Machine-learning estimates, not calculations

crystal & symmetry & system & theory & remark & result \\
\hline
HfO2 & Pca21 & first-neighbour pair formed by P occupying one O site and W at a site normally held by Hf & ML-HSE06 & shallow levels aren't counted & transition level below conduction band (-1/-2) 1.11 eV \\
4H-SiC & - & V_Si-Ni_i complex & estimated HSE06 & - & binding energy for E_F pinned at the valence band's top 2.35 eV \\
α-Al2O3 & - & P on Al's site next to interstitial H & ML-HSE06 & shallow levels aren't counted & transition level below conduction band (+3/+1) 4.43 eV \\
monoclinic ZrO2 & - & substitutional Mg on the Zr site in the first coordination shell of P substituting for O & ML-predicted HSE06 & - & binding energy at E_F = mid-gap 2.57 eV \\